Estimates from a network trained on simulations.

| Formula | Method | Remark | ΔEf [eV/atom] |
|---|---|---|---|
| amorphous Hf60Al21Nb19 oxynitride with 13% N | ML-r2SCAN+rVV10 | a learned potential made the glass | -3.19 |
| glassy Ge25Sb29Te30S16 (at.%) | ML-r2SCAN+rVV10 | a learned potential made the glass | 0.00 |